Machine-learning estimates, not calculations

crystal  space group  case  theory  remark  result
hexagonal La2O3  P-3m1, trigonal  Hf replacing La next to interstitial N (Hf_La–N_i)  ML-estimated HSE06 hybrid DFT  -  E_b (isolated defects minus complex) for (Hf_La–N_i)•• from Hf_La• + N_i• 0.46 eV
CdTe  F-43m  Au migration by the interstitial mechanism, zinc-blende, charge +1  ML-HSE06 hybrid DFT  -  migration barrier 0.49 eV
Si  -  Al at a substitutional site next to interstitial N (Al_Si–N_i)  surrogate HSE06 hybrid DFT  -  E_b (isolated defects minus complex) for (Al_Si–N_i)× from Al_Si′ + N_i• 1.15 eV
diamond (C)  -  Be at a substitutional site next to Pt at a substitutional site (Be_C–Pt_C)  surrogate HSE06 hybrid DFT  shallow levels aren't counted  ε(-/0) − E_v 3.05 eV
WS2  P63/mmc  Ge migration by the interstitial mechanism, bulk 2H, charge +2  ML-HSE06 hybrid DFT  -  migration barrier 1.3 eV
wurtzite BeO  P63mc, hexagonal  Mo replacing Be next to a vacant O site (Mo_Be–Va_O)  ML-predicted HSE06 hybrid DFT  -  E_b (isolated defects minus complex) for (Mo_Be–Va_O)′′′ from Mo_Be′ + Va_O′′ 4.65 eV
β-Si3N4  P63/m, hexagonal  Li replacing Si next to P replacing Si (Li_Si–P_Si)  ML-predicted HSE06 hybrid DFT  shallow levels aren't counted  ε(0/+) − E_v 0.41 eV
β-Ga2O3  C2/m  vacancy of O next to interstitial C  estimated HSE06 hybrid DFT  -  E_b (isolated defects minus complex) for Fermi level at the host's own trapped hole's level -0.84 eV
AlN  -  Lu replacing Al next to Ta replacing Al (Lu_Al–Ta_Al)  estimated HSE06 hybrid DFT  -  E_b (isolated defects minus complex) for neutral pair from neutral constituents 0.44 eV
bixbyite In2O3  -  B replacing In next to interstitial Co (B_In–Co_i)  surrogate HSE06 hybrid DFT  -  E_b (isolated defects minus complex) for neutral pair from neutral constituents 0.88 eV
rhombohedral LiTaO3  -  interstitial Fe diffusion, +1 charge state  ML-predicted r2SCAN meta-GGA  -  migration barrier 1.21 eV
GaN  -  Ge replacing Ga next to P replacing Ga (Ge_Ga–P_Ga)  estimated HSE06 hybrid DFT  -  E_b (isolated defects minus complex) for neutral pair from neutral constituents 0.27 eV
monoclinic ZrO2  P21/c  Al on Zr's site next to Si on O's site  ML-HSE06 hybrid DFT  -  E_b (isolated defects minus complex) for (Al_Zr–Si_O)••• from Al_Zr′ + Si_O•••• 3.25 eV
corundum Al2O3  -  Va_Al-mediated Li_Al diffusion, -5 charge state  ML-estimated r2SCAN meta-GGA  -  migration barrier 2.2 eV
cuprite Cu2O  -  interstitial Te diffusion, +4 charge state  ML-estimated r2SCAN meta-GGA  -  migration barrier 1.1 eV
4H-SiC  P63mc  Ga on C's site next to Sb on Si's site  ML-HSE06 hybrid DFT  -  E_b (isolated defects minus complex) for (Ga_C–Sb_Si)× from Ga_C′ + Sb_Si• 0.62 eV
HfZrO4  Pc, monoclinic  C replacing O next to interstitial F (C_O–F_i), ordered alloy  ML-predicted HSE06 hybrid DFT  -  E_b (isolated defects minus complex) for neutral pair from neutral constituents 3.26 eV
HfO2  Pca21, orthorhombic  vacant Hf site next to the O self-interstitial (Va_Hf–O_i)  estimated HSE06 hybrid DFT  shallow levels aren't counted  ε(2-/0) − E_v 1.88 eV
bixbyite Y2O3  -  interstitial H next to interstitial Ni (H_i–Ni_i)  ML-HSE06 hybrid DFT  -  E_b (isolated defects minus complex) for (H_i–Ni_i)× from H_i′ + Ni_i• 0.69 eV
ZnSe  -  Hf replacing Zn next to interstitial H (Hf_Zn–H_i)  ML-HSE06 hybrid DFT  shallow levels aren't counted  ε(+/3+) − E_v 0.66 eV
MgO  Fm-3m  Sc migration by the interstitial mechanism, rock-salt, charge +1  ML-estimated HSE06 hybrid DFT  -  migration barrier 1.04 eV
rocksalt TaC  -  Va_Ta-mediated Br_Ta diffusion  ML-predicted r2SCAN meta-GGA  -  migration barrier 4.32 eV
α-quartz SiO2  -  interstitial Be diffusion, neutral  estimated HSE06 hybrid DFT  -  migration barrier 1.39 eV
ZnO  -  Hf replacing Zn next to Li replacing Zn (Hf_Zn–Li_Zn)  surrogate HSE06 hybrid DFT  -  E_b (isolated defects minus complex) for (Hf_Zn–Li_Zn)• from Hf_Zn•• + Li_Zn′ 1.11 eV
ZnTe  -  C replacing Te next to O replacing Te (C_Te–O_Te)  estimated HSE06 hybrid DFT  -  E_b (isolated defects minus complex) for neutral pair from neutral constituents 0.22 eV
tetragonal SnO  -  interstitial Si diffusion, neutral  ML-predicted r2SCAN meta-GGA  -  migration barrier 0.83 eV
rutile GeO2  -  Al replacing Ge next to interstitial Mn (Al_Ge–Mn_i)  ML-estimated HSE06 hybrid DFT  shallow levels aren't counted  ε(2+/3+) − E_v 0.91 eV
InGaZnO4  P2/m, monoclinic  F replacing O next to Ge replacing Ga (F_O–Ge_Ga), ordered alloy  ML-predicted HSE06 hybrid DFT  -  E_b (isolated defects minus complex) for (F_O–Ge_Ga)•• from F_O• + Ge_Ga• -0.6 eV
GaP  -  C replacing P next to interstitial Cl (C_P–Cl_i)  surrogate HSE06 hybrid DFT  -  E_b (isolated defects minus complex) for neutral pair from neutral constituents 2.16 eV
zincblende BAs  -  interstitial Zr diffusion, +1 charge state  ML-estimated r2SCAN meta-GGA  -  migration barrier 2.99 eV
Si2N2O  Cmc21, orthorhombic  Ga replacing Si next to P replacing O (Ga_Si–P_O)  ML-predicted HSE06 hybrid DFT  -  E_b (isolated defects minus complex) for neutral pair from neutral constituents 1.58 eV
Ge  -  B at a substitutional site next to interstitial Na (B_Ge–Na_i)  estimated HSE06 hybrid DFT  -  E_b (isolated defects minus complex) for neutral pair from neutral constituents 1.01 eV